According to ML-r²SCAN, CuCo₃ (I4/mmm, #139) has an E_coh of 4.4 eV atom⁻¹.
According to ML-r²SCAN, Li₃SrBa₂C₉O₁₈ (P1̄, #2) has an E_coh of 5.8 eV atom⁻¹.
According to ML-r²SCAN+rVV10, SnSc₂As (P6̄m2, #187) has an E_coh of 4.8 eV atom⁻¹.
According to ML-r²SCAN+rVV10, Ba2SrLi12P6 (C2/c) has an E_coh of 3.2 eV atom⁻¹.
According to ML-r²SCAN+rVV10, RbBa2PaS5 (Immm) has an E_coh of 5.1 eV atom⁻¹.
According to ML-r²SCAN, IrLa₆Ge₂ (Amm2, #38) has an E_coh of 5.0 eV atom⁻¹.
According to ML-r²SCAN, CeCs₂I₄Cl₂ (C2/m, #12) has an E_coh of 3.3 eV atom⁻¹.
At the ML-r²SCAN+rVV10 level, AlAg₂KNa₂S₄ (P2₁/c, #14) shows an E_coh of 3.6 eV atom⁻¹.
According to ML-r²SCAN, Ti₄Te₃Se (P6̄m2, #187) has an E_coh of 4.4 eV atom⁻¹.
At the ML-r²SCAN level, Sn₂Hf₅P₃ (R3̄m, #166) shows an E_coh of 5.9 eV atom⁻¹.
At the ML-r²SCAN level, Ga₈Cr₇ReSc₄C₄ (Amm2, #38) shows an E_coh of 4.6 eV atom⁻¹.
According to ML-r²SCAN, Ti11Ga10 (Pnma) has an E_coh of 4.3 eV atom⁻¹.
At the ML-r²SCAN level, V₄Sr₄Se₇S₇ (P1̄, #2) shows an E_coh of 4.4 eV atom⁻¹.
According to ML-r²SCAN, Ni₃NaKSe₄ (Fmmm, #69) has an E_coh of 3.6 eV atom⁻¹.
At the ML-r²SCAN level, Be₆Co₂Lu₅ (R3̄m, #166) shows an E_coh of 4.1 eV atom⁻¹.
At the ML-r²SCAN level, FeGaCr₆ (P4/mmm, #123) shows an E_coh of 3.5 eV atom⁻¹.
According to ML-r²SCAN, TiHgN₂ (Pna2₁, #33) has an E_coh of 4.2 eV atom⁻¹.
At the ML-r²SCAN level, TlLi (R3̄m, #166) shows an E_coh of 2.0 eV atom⁻¹.
According to ML-r²SCAN, Ni₂Mn₃Ti₄Sb₃ (R3m, #160) has an E_coh of 4.2 eV atom⁻¹.
At the ML-r²SCAN level, Zn₆Ni₂Au (P6̄2m, #189) shows an E_coh of 2.5 eV atom⁻¹.
According to ML-r²SCAN, Au₂PdZnLaSr₂ (Pmm2, #25) has an E_coh of 3.5 eV atom⁻¹.
At the ML-r²SCAN level, AlTcTb (Imma, #74) shows an E_coh of 5.2 eV atom⁻¹.
At the ML-r²SCAN level, KSc₃In₃NO₂F₂₀ (P1̄, #2) shows an E_coh of 4.7 eV atom⁻¹.
According to ML-r²SCAN, Ga₃Ru₄Nb (P4/mmm, #123) has an E_coh of 5.5 eV atom⁻¹.